Output of a DFT surrogate:

Q: What does ML-r²SCAN+rVV10 give for magnesium dissolved at low concentration in Bi (R-3m)?
A: The solution enthalpy referenced to the pure solute element is 0.38 eV.

Q: What does ML-r²SCAN give for platinum dissolved at low concentration in La (P63/mmc)?
A: The solution enthalpy referenced to the pure solute element is -1.62 eV.

Task: estimate the ML-r²SCAN result for a dilute Ba solute in Cu (Fm-3m).
Answer: solution enthalpy referenced to the pure solute element 4.31 eV